These calculated values have been blurred a little, so none is exact.

What does approximate DFT (r2SCAN) give for the unrelaxed work of separation of the crystalline Hf$_3$ZrN$_4$–amorphous ZrO$_2$ interface, interfacial oxygen 4.5 nm⁻² (remark: a learned potential made the glass)? 6.3 J/m².
With exchange and correlation described by approximate r2SCAN+rVV10, the unrelaxed work of separation for the Co(10$\bar{1}$0)–single-layer GeS interface (remark: the sheet didn't stay whole) is about 3.24 J/m².
Within the approximate r2SCAN+rVV10 approximation, the unrelaxed work of separation for the 1T-TaS$_2$–single-layer HfS$_2$ interface takes the value about 0.21 J/m².
Checked the approximate DFT (r2SCAN) unrelaxed work of separation for the W$_3$Ga–amorphous Al$_2$O$_3$ interface (remark: a learned potential made the glass) and got about 1.57 J/m².
The table lists the approximate r2SCAN+rVV10 unrelaxed work of separation for monolayer GeS on W(111) (remark: the sheet didn't stay whole) as about 4.3 J/m².
The approximate r2SCAN+rVV10 functional places the unrelaxed work of separation for the Ru(0001)–single-layer WSSe (S side down) interface at about 1.71 J/m².
The approximate r2SCAN+rVV10 functional places the unrelaxed work of separation for monolayer antimonene on TiSe2 at 1.01 J/m².
The approximate DFT (r2SCAN) unrelaxed work of separation for the crystalline TiN–amorphous HfSiO$_4$ interface (remark: a learned potential made the glass) is 0.71 J/m².
Checked the approximate r2SCAN+rVV10 unrelaxed work of separation for the Pt$_3$Sn(111)–single-layer α-In$_2$Se$_3$ (tetrahedral In down) interface and got 0.38 J/m².
The unrelaxed work of separation obtained with approximate DFT (r2SCAN) for the largely disordered LuRu–amorphous HfO$_2$ interface, interfacial oxygen 2 nm⁻² (remark: a learned potential made the glass) is 4.34 J/m².
